Rough figures, taken from calculations and perturbed at random.

The approximate HSE06 hybrid DFT result for the metastable donor ionization energy (+/0) of a S-on-P substitution paired with a Sn-on-In substitution (SP–SnIn) in cubic InP (F$\bar{4}$3m) is 0.07 eV.
Using approximate HSE06 hybrid DFT, we find that the metastable E$_{CBM}$ - E(0/-) for Mg on C's site next to interstitial C in C (Fd-3m) (remark: Mg_C–C_i(0) has rearranged away from the named sites) is 2.49 eV.
When an Al-on-Si substitution paired with a H interstitial defect (Al$_\text{Si}$–H$_\text{i}$) in sinoite (Si$_2$N$_2$O) is treated with approximate HSE06 hybrid DFT, the metastable E$_{CBM}$ - E(-/2-) is about 2.60 eV.
[approximate HSE06 hybrid DFT] The metastable donor ionization energy (+/0) for an Al-on-La substitution paired with a Zr-on-La substitution (AlLa–ZrLa) in hexagonal La$_2$O$_3$ is about 0.67 eV.
What does approximate HSE06 hybrid DFT give for the metastable E$_{CBM}$ - E(-/2-) of a H interstitial defect paired with a H interstitial defect (H$_\text{i}$–H$_\text{i}$) in ordered Hf$_{0.5}$Zr$_{0.5}$O$_2$ (Pc, an ordered alloy)? 2.72 eV.
The predicted metastable E$_{CBM}$ - E(-/2-) for a Mg-on-Si substitution paired with a H interstitial defect (Mg$_\text{Si}$–H$_\text{i}$) in beta-Si$_3$N$_4$, using approximate HSE06 hybrid DFT, is -0.05 eV.
In this work, the metastable E$_{CBM}$ - E(0/-) for a Sr-on-Hf substitution (SrHf) in ordered Hf$_{0.5}$Zr$_{0.5}$O$_2$ (Pc, an ordered alloy) at the approximate HSE06 hybrid DFT level is 4.05 eV.
Within the approximate HSE06 hybrid DFT approximation, the metastable E$_{CBM}$ - E(-/2-) for a F-on-O substitution paired with a N interstitial defect (F$_\text{O}$–N$_\text{i}$) in monoclinic HfO$_2$ (P2$_1$/c) (remark: F_O–N_i(-2) can rearrange into a lower defect; F_O–N_i can rearrange into a lower defect) takes the value 3.3 eV.
When a Si-on-Y substitution paired with a vacant O site (SiY–VO) in cubic Y$_2$O$_3$ (Ia$\bar{3}$) is treated with approximate HSE06 hybrid DFT, the metastable donor ionization energy (+/0) is about 1.32 eV.
